Rough figures, taken from calculations and perturbed at random

- HfZrO₄ [Pc], complex of an O vacancy defect and Si on the Hf site, ordered arrangement of the alloy atoms: approximate HSE06 acceptor ionization energy (0/−) 4.65 eV
- alpha-Al₂O₃ [R3̄c], complex of Hf on the Al site and Ge on the Al site: approximate HSE06 (remark: some electrons of Ge_Al–Hf_Al(-4) may be the host's own; Ge_Al–Hf_Al(-4) may not be converged; the host may rearrange around Ge_Al–Hf_Al(-4)) transition level ε(2−/4−) measured from the VBM 7.98 eV
- CuAu-type InGaAs₂, complex of an In vacancy defect and Si on the Ga site, ordered arrangement of the alloy atoms: approximate HSE06 (remark: Si_Ga–v_In(-1) can rearrange into a lower defect; Si_Ga–v_In(-2) can rearrange into a lower defect; Si_Ga–v_In can rearrange into a lower defect) transition level ε(−/2−) measured from the VBM 0.14 eV
- MgO [Fm-3m], B on Mg's site next to Ti on Mg's site: approximate HSE06 (remark: B_Mg–Ti_Mg can rearrange into a lower defect) transition level ε(3+/2+) measured from the VBM 3.41 eV
- HfO2 [Pca21], Mg on Hf's site next to a vacancy of O: approximate HSE06 acceptor ionization energy (0/−) 4.44 eV
- B4 ZnO, complex of a Zn vacancy defect and In on the Zn site: approximate HSE06 acceptor ionization energy (0/−) 0.65 eV
- zinc-blende GaAs [F-43m], As on Ga's site next to Si on Ga's site: approximate HSE06 transition level ε(2+/+) measured from the VBM 1.06 eV
- α-GaN, complex of interstitial N and P on the N site: approximate HSE06 acceptor ionization energy (0/−) 2.79 eV
- beta-Si₃N₄, complex of a N vacancy defect and O on the N site: approximate HSE06 (remark: O_N–v_N(-2) has rearranged away from the named sites; the host may rearrange around O_N–v_N(-3)) transition level ε(2−/3−) measured from the VBM 5.41 eV
- InGaZnO4 [P2/m], Si on Ga's site next to a vacancy of Ga, an ordered alloy: approximate HSE06 (remark: the host may rearrange around Si_Ga–v_Ga(+1); Si_Ga–v_Ga can rearrange into a lower defect) transition level ε(+/2−) measured from the VBM 1.27 eV
- diamond cubic Si [Fd-3m], Sn on Si's site next to interstitial Ni: approximate HSE06 (remark: Sn_Si–Ni_i(0) is lower with its parts further apart) transition level ε(+/0) measured from the VBM -0.08 eV
- sphalerite-type CdTe, complex of P on the Te site and P on the Te site: approximate HSE06 (remark: a lower state of P_Te–P_Te(+1) may be missing) transition level ε(+/2−) measured from the VBM 0.61 eV
- monoclinic Ga₂O₃, complex of an O vacancy defect and N on the O site: approximate HSE06 transition level ε(+/−) measured from the VBM 3.41 eV
- w-AlN, complex of Mg on the Al site and Mg on the Al site: approximate HSE06 transition level ε(+/0) measured from the VBM -0.14 eV
- cubic Y₂O₃, yttrium–oxygen divacancy: approximate HSE06 (remark: the host may rearrange around v_O–v_Y(+2)) transition level ε(2+/−) measured from the VBM 0.94 eV
- 4H-SiC, complex of a Si vacancy defect and As on the Si site: approximate HSE06 (remark: As_Si–v_Si can rearrange into a lower defect) transition level ε(2−/3−) measured from the VBM 3 eV
- hexagonal La₂O₃ [P3̄m1], complex of a La vacancy defect and F on the O site: approximate HSE06 (remark: F_O–v_La can rearrange into a lower defect) transition level ε(2−/3−) measured from the VBM 5.36 eV
- monoclinic ZrO2 [P21/c], Ca on Zr's site next to Si on Zr's site: approximate HSE06 (remark: some electrons of Ca_Zr–Si_Zr(-3) may be the host's own) transition level ε(2−/3−) measured from the VBM 4.67 eV
- cubic Sc₂O₃, complex of an O vacancy defect and Zr on the Sc site: approximate HSE06 transition level ε(+/0) measured from the VBM 5.14 eV
- 2H-WS2 [P63/mmc], O on S's site next to a vacancy of W: approximate HSE06 acceptor ionization energy (0/−) 0.18 eV
- h-BN [P6₃/mmc], complex of Mg on the B site and Mg on the B site: approximate HSE06 (remark: Mg_B–Mg_B can rearrange into a lower defect) transition level ε(0/2−) measured from the VBM 2.93 eV
- rhombohedral LaAlO₃, complex of an Al vacancy defect and Mg on the Al site: approximate HSE06 (remark: the host may rearrange around Mg_Al–v_Al(0)) transition level ε(0/2−) measured from the VBM 1.64 eV
- cubic GaP, complex of Zn on the Ga site and Mg on the Ga site: approximate HSE06 transition level ε(−/2−) measured from the VBM 0.44 eV
- 2H-WSe₂ [P6₃/mmc], complex of a W vacancy defect and Nb on the W site: approximate HSE06 transition level ε(−/2−) measured from the VBM 1.03 eV